## Ru(0001) (P6₃/mmc)/La₂Hf₂O₇(110) (Fd3̄m) stack
ML-r2SCAN+rVV10 with HSE06 band edges results
remark: this method failed a lab check
Ec − EF at the interface: 2.51 eV

## Co₂Si(101) (Pnma)/CaNb₂O₆(100) (Pbcn) stack
ML-r2SCAN+rVV10 with HSE06 band edges results
remark: this method failed a lab check
Ec − EF at the interface: 2.11 eV

## TiC(100) (Fm3̄m)/BaAgSb(0001) (P6₃/mmc) stack
ML-r2SCAN+rVV10 with HSE06 band edges results
remark: this method failed a lab check
Ec − EF at the interface: 0.92 eV

## Co₂Al₉(001) (P2₁/c)/LaCuOSe(102) (P4/nmm) stack
ML-r2SCAN+rVV10 with HSE06 band edges results
remark: this method failed a lab check
Ec − EF at the interface: 1.35 eV

## Cmcm CaAg(111) on C2/c Nb2O5(100)
ML-r2SCAN+rVV10 with HSE06 band edges results
remark: this method failed a lab check
Ec − EF at the interface: 0.27 eV

## AuZn(110) (Pm3̄m)/KLaO₂(101̄4) (R3̄m) stack
ML-r2SCAN+rVV10 with HSE06 band edges results
remark: this method failed a lab check
Ec − EF at the interface: 2.66 eV

## Th(100) (Fm3̄m)/Sr₃SiO(100) (Pnma) stack
ML-r2SCAN+rVV10 with HSE06 band edges results
remark: this method failed a lab check
Ec − EF at the interface: 0.45 eV

## Ti₂C(111) (Fd3̄m)/Mg₃P₂(100) (Ia3̄) stack
ML-r2SCAN+rVV10 with HSE06 band edges results
remark: this method failed a lab check
Ec − EF at the interface: 0.49 eV

## Mg(0001) (P6₃/mmc)/CrN(100) (Fm3̄m) stack
ML-r2SCAN+rVV10 with HSE06 band edges results
remark: this method failed a lab check
Ec − EF at the interface: 0.50 eV

## Pt₂Si₃(101̄0) (P6₃/mmc)/HfZrO₄(001) (P1̄) [baddeleyite (001)] stack
ML-r2SCAN+rVV10 with HSE06 band edges results
remark: this method failed a lab check
Ec − EF at the interface: 1.13 eV

## Co₂MnGe(110) (Fm3̄m)/CaF₂(111) (Fm3̄m) stack
ML-r2SCAN+rVV10 with HSE06 band edges results
remark: this method failed a lab check
Ec − EF at the interface: 3.53 eV

## YZn(100) (Pm3̄m)/ZrO₂(001) (P4₂/nmc) stack
ML-r2SCAN+rVV10 with HSE06 band edges results
remark: this method failed a lab check
Ec − EF at the interface: 0.78 eV